Learned estimates of DFT results for materials that may not exist:

Q: What does ML-r²SCAN give for a dilute S dopant in hexagonal zirconium [P6<sub>3</sub>/mmc]?
A: The heat of solution from its element is -1.3 eV.